Machine-learning estimates, not calculations

1. alpha-Al2O3 (space group R-3c), La on Al's site next to Sn on Al's site: ML-predicted HSE (remark: shallow levels aren't counted) (2-/-) defect level above the top of the valence band 8.08 eV
2. diamond cubic Si, silver on a lattice site adjacent to an interstitial chlorine atom: ML-estimated HSE (remark: shallow levels aren't counted) (-/0) defect level above the top of the valence band 0.9 eV
3. wurtzite AlN, gallium atom occupying a nitrogen lattice site adjacent to a phosphorus atom occupying an aluminum lattice site: ML-HSE complex binding energy (neutral pair from neutral constituents, positive = bound) 3.86 eV
4. wurtzite ZnO (space group P63mc), Se on O's site next to Te on O's site: estimated HSE complex binding energy (Se(O)^{×} + Te(O)^{×} → (Se(O)-Te(O))^{×}, positive = bound) 0.07 eV
5. 2H-MoS2 (space group P63/mmc, no. 194), potassium atom occupying a molybdenum lattice site adjacent to an interstitial potassium atom: ML-HSE complex binding energy (K(Mo)′′ + K(i)^{•} → (K(Mo)-K(i))′, positive = bound) 1.06 eV
6. hexagonal La2O3 (space group P-3m1, no. 164), carbon atom occupying a lanthanum lattice site adjacent to a strontium atom occupying a lanthanum lattice site: estimated HSE (remark: shallow levels aren't counted) (2+/3+) defect level below the bottom of the conduction band 4.86 eV
7. monoclinic HfO2, carbon atom occupying a hafnium lattice site adjacent to a tellurium atom occupying an oxygen lattice site: ML-estimated HSE complex binding energy (Fermi level at the host's own trapped hole's level, positive = bound) 2.47 eV
8. cubic GaAs, copper atom occupying a gallium lattice site adjacent to a phosphorus atom occupying a gallium lattice site: ML-estimated HSE complex binding energy (Cu(Ga)′′ + P(Ga)^{••} → (Cu(Ga)-P(Ga))^{×}, positive = bound) 1.21 eV
9. zincblende Si0.5Ge0.5, antimony atom occupying a silicon lattice site adjacent to an interstitial fluorine atom, atomically ordered alloy: ML-HSE complex binding energy (Sb(Si)^{•} + F(i)^{•} → (Sb(Si)-F(i))^{••}, positive = bound) -0.32 eV
10. cubic BN, cadmium atom occupying a boron lattice site adjacent to a gallium atom occupying a boron lattice site: ML-estimated HSE complex binding energy (EF at the VBM, positive = bound) 0.14 eV
11. monoclinic ZrO2 (space group P21/c, no. 14), chlorine atom occupying an oxygen lattice site adjacent to a niobium atom occupying a zirconium lattice site: ML-HSE (remark: shallow levels aren't counted) (-/0) defect level above the top of the valence band 4.93 eV
12. 3C-SiC (space group F-43m), Te on Si's site next to interstitial Cl: ML-predicted HSE complex binding energy (Te(Si)^{••} + Cl(i)^{•} → (Te(Si)-Cl(i))^{•••}, positive = bound) -1.06 eV
13. C (space group Fd-3m), interstitial H next to interstitial Na: surrogate HSE complex binding energy (neutral pair from neutral constituents, positive = bound) 3.52 eV
14. rutile SnO2, arsenic atom occupying an oxygen lattice site adjacent to an interstitial vanadium atom: ML-predicted HSE complex binding energy (As(O)^{×} + vanadium(i)^{••} → (As(O)-vanadium(i))^{••}, positive = bound) 1.75 eV
15. α-quartz SiO2 (space group P3221), vacancy of Si next to interstitial Fe: surrogate HSE (remark: shallow levels aren't counted) (0/+) defect level above the top of the valence band 2.72 eV
16. zincblende CdTe, Ca(i) migration, q = +2: ML-predicted r²SCAN migration barrier 0.91 eV
17. wurtzite BeO (space group P63mc), Be on O's site next to Y on Be's site: estimated HSE complex binding energy (Be(O)′ + Y(Be)^{•} → (Be(O)-Y(Be))^{×}, positive = bound) 3.07 eV
18. alpha-SnO, indium atom occupying a tin lattice site adjacent to a rhenium atom occupying a tin lattice site: estimated HSE complex binding energy (In(Sn)′ + Re(Sn)^{••} → (In(Sn)-Re(Sn))^{•}, positive = bound) 0.53 eV
19. beta-Ga2O3 (space group C2/m), Fe on Ga's site next to Fe on Ga's site: estimated HSE complex binding energy (neutral pair from neutral constituents, positive = bound) 0.1 eV
20. wurtzite GaN (space group P63mc), As on Ga's site next to C on N's site: surrogate HSE complex binding energy (As(Ga)^{••} + C(N)′ → (As(Ga)-C(N))^{•}, positive = bound) 1.86 eV
21. zincblende GaSb, germanium atom occupying a gallium lattice site adjacent to the gallium vacancy: estimated HSE (remark: shallow levels aren't counted) (-/0) defect level above the top of the valence band 0.09 eV
22. β-Si3N4, carbon atom occupying a silicon lattice site adjacent to an iron atom occupying a silicon lattice site: surrogate HSE (remark: shallow levels aren't counted) (4-/2-) defect level above the top of the valence band 4.95 eV
23. quartz-type GeO2, barium atom occupying a germanium lattice site adjacent to an interstitial fluorine atom: ML-estimated HSE complex binding energy (EF at midgap, positive = bound) 1.24 eV
24. cubic BAs (space group F-43m, no. 216), lithium atom occupying a boron lattice site adjacent to an interstitial beryllium atom: surrogate HSE complex binding energy (Li(B)^{×} + Be(i)^{×} → (Li(B)-Be(i))^{×}, positive = bound) 0.69 eV
25. rocksalt MgO, germanium atom occupying a magnesium lattice site adjacent to a titanium atom occupying a magnesium lattice site: surrogate HSE complex binding energy (Ge(Mg)^{×} + Ti(Mg)^{•} → (Ge(Mg)-Ti(Mg))^{•}, positive = bound) 0.35 eV
26. cubic Cu2O (space group Pn-3m, no. 224), niobium atom occupying a copper lattice site adjacent to an interstitial hydrogen atom: ML-predicted HSE complex binding energy (neutral pair from neutral constituents, positive = bound) 1.19 eV
27. In2O3 (space group Ia-3), As migration by the vacancy mechanism, bixbyite, on O's site, paired with a vacancy of O, charge +1: estimated HSE migration barrier 2.28 eV
28. rhombohedral perovskite LaAlO3, interstitial iron atom adjacent to an interstitial hydrogen atom: estimated HSE (remark: shallow levels aren't counted) (+/2+) defect level above the top of the valence band 3.51 eV
29. C-type Sc2O3, sulfur atom occupying an oxygen lattice site adjacent to a silicon atom occupying a scandium lattice site: ML-predicted HSE complex binding energy (S(O)^{••••} + Si(Sc)^{•} → (S(O)-Si(Sc))^{•••••}, positive = bound) 0.62 eV